Estimates from a network trained on simulations for possibly hypothetical materials (not first-principles results)

According to ML-r2SCAN+rVV10, Cs2NbTe3 (Cmcm) has an effective hole mass of 7.9 mₑ.

At the ML-r2SCAN meta-GGA level, orthorhombic Mg<sub>2</sub>GaAlO<sub>5</sub> (Ima2, no. 46) shows an effective hole mass of 1.76 mₑ.

According to ML-r2SCAN+rVV10, triclinic C<sub>22</sub>Ag<sub>18</sub>NiN<sub>10</sub>O<sub>14</sub>S<sub>4</sub> (P-1, no. 2) has an effective hole mass of 3.16 mₑ.

At the ML-r2SCAN+U level, tetragonal Mo(SO<sub>4</sub>)S (P4/nmm, no. 129) shows an effective hole mass of 1.93 mₑ.

According to ML-r2SCAN+rVV10, V18H4Br10N2O (P1) has an effective hole mass of 11.9 mₑ.

According to ML-r2SCAN meta-GGA, Rb3RaNpAl4O13 (P21/c) has an effective hole mass of 16.7 mₑ.

According to ML-r2SCAN meta-GGA, orthorhombic Cr<sub>6</sub>O<sub>7</sub>(SO<sub>4</sub>)<sub>2</sub> (Ccc2, no. 37) has an effective hole mass of 26.5 mₑ.

At the ML-r2SCAN meta-GGA level, tetragonal ScIn<sub>2</sub>O<sub>4</sub>I (P4/mmm, no. 123) shows an effective hole mass of 0.92 mₑ.

According to ML-r2SCAN+rVV10, rhombohedral K<sub>2</sub>CdSnCl<sub>6</sub> (R3, no. 146) has an effective hole mass of 1.25 mₑ.

At the ML-r2SCAN+rVV10 level, orthorhombic HfSn<sub>2</sub>O<sub>6</sub> (Pbcn, no. 60) shows an effective hole mass of 4.1 mₑ.

According to ML-r2SCAN+rVV10, tetragonal Tl<sub>2</sub>GeIBr<sub>3</sub> (I4mm, no. 107) has an effective hole mass of 0.161 mₑ.

At the ML-r2SCAN+U level, monoclinic CoPtGa<sub>2</sub>O<sub>6</sub> (C2/c, no. 15) shows an effective hole mass of 6.0 mₑ.

At the ML-r2SCAN+U level, triclinic BaBiRuScO<sub>6</sub> (P-1, no. 2) shows an effective hole mass of 5.9 mₑ.

At the ML-r2SCAN meta-GGA level, RbSn2(VO4)3 (R-3) shows an effective hole mass of 7.9 mₑ.

At the ML-r2SCAN+rVV10 level, rhombohedral CsRbYbGdSe<sub>4</sub> (R-3m, no. 166) shows an effective hole mass of 1.15 mₑ.

According to ML-r2SCAN+U+rVV10, orthorhombic TlMnBr<sub>3</sub> (Pnma, no. 62) has an effective hole mass of 1.77 mₑ.

At the ML-r2SCAN meta-GGA level, triclinic Mg<sub>5</sub>GaCu<sub>2</sub>NOF<sub>18</sub> (P-1, no. 2) shows an effective hole mass of 32 mₑ.

At the ML-r2SCAN+rVV10 level, rhombohedral Ru(CO)<sub>3</sub>(BiF<sub>4</sub>)<sub>2</sub>·3H<sub>2</sub>O (R-3, no. 148) shows an effective hole mass of 18.6 mₑ.

According to ML-r2SCAN+rVV10, orthorhombic Na<sub>5</sub>NbS<sub>4</sub>Cl<sub>2</sub> (Amm2, no. 38) has an effective hole mass of 1.81 mₑ.

At the ML-r2SCAN+U level, monoclinic CuAs<sub>2</sub>F<sub>8</sub> (C2/m, no. 12) shows an effective hole mass of 5.7 mₑ.

According to ML-r2SCAN meta-GGA, CsRbTiF6 (P312) has an effective hole mass of 29.5 mₑ.

At the ML-r2SCAN meta-GGA level, Ba4BiScTi4O15 (Cmmm, no. 65) shows an effective hole mass of 1.91 mₑ.

At the ML-r2SCAN meta-GGA level, rhombohedral Ac<sub>3</sub>BiO<sub>6</sub> (R-3, no. 148) shows an effective hole mass of 3.5 mₑ.

At the ML-r2SCAN+U level, Mo8O21 (P21/m) shows an effective hole mass of 1.95 mₑ.

At the ML-r2SCAN+rVV10 level, triclinic C<sub>12</sub>H<sub>10</sub>O<sub>4</sub>Hg<sub>2</sub>N<sub>4</sub> (P-1, no. 2) shows an effective hole mass of 4.2 mₑ.

At the ML-r2SCAN meta-GGA level, C7H7NO2 (P42/m) shows an effective hole mass of 6.8 mₑ.

According to ML-r2SCAN+rVV10, orthorhombic Ba<sub>7</sub>NpAt<sub>2</sub>Cl<sub>15</sub> (Pmm2, no. 25) has an effective hole mass of 36 mₑ.

According to ML-r2SCAN+rVV10, MnHCuN7 (P212121) has an effective hole mass of 3.5 mₑ.

At the ML-r2SCAN+U+rVV10 level, monoclinic Sr<sub>2</sub>PbMnBr<sub>8</sub> (P2/m, no. 10) shows an effective hole mass of 1.62 mₑ.

According to ML-r2SCAN meta-GGA, rhombohedral Cs<sub>3</sub>CoSeS<sub>3</sub> (R3m, no. 160) has an effective hole mass of 6.6 mₑ.

According to ML-HSE06 with spin–orbit coupling, monoclinic Zn<sub>2</sub>Sn<sub>2</sub>SbAs<sub>3</sub> (C2, no. 5) has an effective hole mass of 0.276 mₑ.

According to ML-r2SCAN+rVV10, (NH4)2SO3·H2O (P21/c) has an effective hole mass of 17.2 mₑ.